Machine-learning estimates, not calculations

## GeO2, 0 state of Fe in interstitial configuration, rutile
surrogate HSE06 results
migration barrier: 0.37 eV

## ZB InP, Fe at an interstitial site paired with the O_P substitutional defect at nearest-neighbour distance
surrogate HSE06 results
neutral binding energy: 0.56 eV

## diamond-cubic Ge [Fd-3m], Zn_Ge substitution beside C substituting for Ge
ML-HSE06 results
pair binding energy for a Fermi level at the conduction band's bottom: 0.4 eV

## fluorite CeO2, nearest-neighbor pair of a Cl interstitial and a B_Ce substitution
estimated HSE06 results
remark: shallow levels aren't counted
-1/-2 level, VBM-referenced: 2.8 eV